Output of a DFT surrogate for real and hypothetical materials

According to an ML model of a learned potential, amorphous Si39Al34Sc27 oxynitride with 21% N has a mass density of 3.00 g/cm³.

According to an ML model of a learned potential, a-SiSrTiOx (Si:Sr:Ti = 71:24:5) has a mass density of 2.84 g/cm³.

At the ML model of a learned potential level, amorphous Y55Se45 oxynitride with 5% N shows a mass density of 4.56 g/cm³.

At the ML model of a learned potential level, a-Si-Y-Ti-O-N (cation ratio Si:Y:Ti = 79:18:3, N/(N+O) = 0.2) shows a mass density of 2.98 g/cm³.

At the ML model of a learned potential level, a-As–Sb–Se (8 at.% As, 4 at.% Sb and 88 at.% Se) shows a mass density of 4.23 g/cm³.

At the ML model of a learned potential level, a-Si–As–Te–S (4 at.% Si, 8 at.% As, 5 at.% Te and 83 at.% S) shows a mass density of 2.35 g/cm³.

According to an ML model of a learned potential, a-YSiOx (Y:Si = 59:41) has a mass density of 4.16 g/cm³.

At the ML model of a learned potential level, amorphous Mg59Ni23Ta11Si7 oxide shows a mass density of 4.11 g/cm³.

According to an ML model of a learned potential, amorphous Si68Sc29Ti3 oxide has a mass density of 2.55 g/cm³.

At the ML model of a learned potential level, a-AlSiLaOx (Al:Si:La = 36:32:32) shows a mass density of 3.98 g/cm³.

At the ML model of a learned potential level, a-Ge–As–Se (33 at.% Ge, 18 at.% As and 49 at.% Se) shows a mass density of 4.44 g/cm³.

At the ML model of a learned potential level, amorphous Si63Y30Mg7 oxide shows a mass density of 3.21 g/cm³.

According to an ML model of a learned potential, a-Si–Sb–Se (15 at.% Si, 66 at.% Sb and 19 at.% Se) has a mass density of 5.28 g/cm³.

At the ML model of a learned potential level, a-As–Te–S (7 at.% As, 72 at.% Te and 21 at.% S) shows a mass density of 5.22 g/cm³.

At the ML model of a learned potential level, a-Sb–Te–Se (31 at.% Sb, 35 at.% Te and 34 at.% Se) shows a mass density of 5.59 g/cm³.

According to an ML model of a learned potential, amorphous Sb22As12Se66 has a mass density of 4.86 g/cm³.

According to an ML model of a learned potential, a-SrLaScSiOx (Sr:La:Sc:Si = 77:11:9:3) has a mass density of 4.37 g/cm³.

At the ML model of a learned potential level, a-Ge–Si–S (23 at.% Ge, 28 at.% Si and 49 at.% S) shows a mass density of 2.36 g/cm³.

At the ML model of a learned potential level, a-Ge–Sb–Te–O (16 at.% Ge, 18 at.% Sb, 57 at.% Te and 9 at.% O) shows a mass density of 5.49 g/cm³.

At the ML model of a learned potential level, amorphous Si59La26Ta10Ti5 oxynitride with 31% N shows a mass density of 4.45 g/cm³.

According to an ML model of a learned potential, a-Si-Al-O-N (cation ratio Si:Al = 81:19, N/(N+O) = 0.18) has a mass density of 2.47 g/cm³.

At the ML model of a learned potential level, a-Si–Sb–S (22 at.% Si, 19 at.% Sb and 59 at.% S) shows a mass density of 2.57 g/cm³.

At the ML model of a learned potential level, amorphous Ga52Ta33La15 oxide shows a mass density of 5.83 g/cm³.

At the ML model of a learned potential level, a-Si–As–Te (26 at.% Si, 7 at.% As and 67 at.% Te) shows a mass density of 4.50 g/cm³.